# Surrogate-model predictions for real and hypothetical materials (not first-principles results)

ML-r2SCAN run on Cs4Ni3F10 in Cmce, (010) surface finished: VBM depth below vacuum = 4.6 eV
ML-r2SCAN run on LiCuCdSiS4(010) in #7 finished: VBM depth below vacuum = 5.3 eV
ML-r2SCAN run on ZnAlAsO(010) in #31 finished: VBM depth below vacuum = 5.1 eV
ML-r2SCAN run on Sr2Si5N8(112) in #62 finished: VBM depth below vacuum = 4.7 eV